Machine-learning estimates, not calculations

{"formula": "Al2O3(0001) [R-3c] on PbS(110) [Fm-3m]", "xc": "ML-r2SCAN+rVV10", "work of separation [J/m²]": 1.05}
{"formula": "NiSi(001) [Pnma] on Nb(100) [Im-3m]", "xc": "ML-r2SCAN+rVV10", "work of separation [J/m²]": 4.44}
{"formula": "Pd3Sn(110) [Pm-3m] on WSi2(110) [I4/mmm]", "xc": "ML-r2SCAN+rVV10", "work of separation [J/m²]": 3.74}
{"formula": "Pm-3m YbHg(110) on P4/mmm MnPt(001)", "xc": "ML-r2SCAN+rVV10", "work of separation [J/m²]": 2.43}